Compound	Symmetry	System	Functional	Remark	Result
SrCoIrP2	#119	-	ML-r2SCAN	-	bulk modulus B_0 96 GPa
Tb2Hf10Fe12P13	#62	-	ML-PBEsol	-	electron-phonon resistivity at 300 K 134 micro-ohm cm
largely disordered AgY/a-HfO2 interface, interfacial oxygen 2 nm⁻²	-	-	ML-r2SCAN	a learned potential made the glass	W_sep (unrelaxed) 3.88 J m-2
BaCaMg22C12	#69	-	ML-r2SCAN+rVV10	-	predicted band gap E_g 0.36 eV
calcium titanate (100) covered by CuAu (101)	-	-	ML-r2SCAN+rVV10 with HSE06 band edges	-	electron injection barrier 0.39 eV
platinum diselenide monolayer/tin (101)	-	-	ML-r2SCAN+rVV10	-	W_ad (unrelaxed) 0.48 J m-2
cubic strontium manganite (110)/cubic aluminum antimonide (110) heterointerface	-	-	ML-r2SCAN+rVV10 with HSE06 band edges	-	VBM of the film relative to the substrate -1.53 eV
Mg3ZnGa3Ge2	C2	(11-1) surface	ML-r2SCAN	-	surface energy σ 0.70 J m-2
Y2Ir12PdRu2	#63	point defect V_Y⁰, Y-rich regime	ML-r2SCAN	-	E_form 5.34 eV
strontium oxide (110) covered by AgMg (110)	-	-	ML-r2SCAN+rVV10	this method failed a lab check	interface separation energy 1.36 J m-2
InAlAs (50% In)/InAsP (81.25% P) heterojunction, strained to Hg0.1875Mg0.8125Se (110)	-	-	ML-HSE06 + SOC	this method failed a lab check	CBM of the second layer relative to the first layer -0.26 eV
GaAsSb (37.5% Sb)/In0.4375Al0.5625As0.5625Sb0.4375 heterojunction, strained to InAs (001)	-	-	ML-HSE06 + SOC	this method failed a lab check	VBM of the first layer relative to the second layer 0.41 eV